At the ML-r²SCAN level, amorphous SiO₂ with a Ni₃Hf overlayer (remark: a learned potential made the glass; this method failed a lab check) shows an effective work function of 4.1 eV.
According to ML-HSE06 + SOC, the InGaAs (In fraction 0.5625)/AlAsSb (Sb fraction 0.5) interface, pseudomorphic on In₀.₃₇₅Al₀.₆₂₅As(001) (remark: this method failed a lab check) has a hole barrier from the first layer into the second of 0.0 eV.
At the ML-r2SCAN with HSE06 band edges level, a lithium-on-mercury substitution (Li_Hg) in wurtzite-stannite Cu₂HgSiS₄ (in the growth limit that most favours this defect) (remark: further charges may be stable) shows a formation energy with Fermi level in mid gap of 0.0 eV.
At the ML-r2SCAN+rVV10 level, the cesium zinc hafnium telluride Cs₂ZnHfTe₄ in No. 15 shows a hole mass of 1.0 m_e.
At the ML-r²SCAN level, B2Ge2O7 in C2/c shows a static permittivity of 6.2.
At the ML-r²SCAN level, intermetallic WRh₂ in No. 62 shows a predicted band gap of 0.0 eV.
According to ML-r2SCAN+rVV10, K₂SiO₃ in No. 19 has a bulk modulus of 48 GPa.
At the ML-r²SCAN level, melt-quenched amorphous Co–Fe–B (49 at.% Co, 4 at.% Fe and 47 at.% B) (remark: a learned potential made the glass) shows a formation energy of 0.0 eV/atom.
According to ML-DD-RSH-CAM, an indium-on-cadmium substitution (In_Cd) in silver cadmium oxide Ag₂CdO₄ in No. 88 (remark: further charges may be stable) has a transition level above valence band (+1/0) of 2.3 eV.
At the ML-r²SCAN level, the aluminum zirconium tantalum oxide AlZrTaO₆ in No. 102 shows a bulk modulus of 231 GPa.
According to ML-r²SCAN, the MgPtAs₂O₄(112) surface in No. 10 has a surface energy of 0.6 J/m2.
According to ML-r²SCAN, Mn₂Sb₂S₅ in No. 12 has an electronic permittivity by r2SCAN of 12.
According to ML-r²SCAN, amorphous Mo49Cr37B14 (remark: a learned potential made the glass) has a density of 8.5 g/cm³.
At the ML-r2SCAN+U level, NaCr(SeO3)2 in C2/m shows a hole mass of 7 m_e.
At the ML-r2SCAN with HSE06 band edges level, F-terminated diamond(100) contacted by Nb₃Au₂ (remark: this method failed a lab check) shows an electron barrier of 0.7 eV.
At the ML-r²SCAN level, melt-quenched amorphous silicon magnesium oxynitride (Si₀.₆Mg₀.₄O₁.₃₀₇N₀.₁₉₅) (remark: a learned potential made the glass) shows a formation energy of -2.7 eV/atom.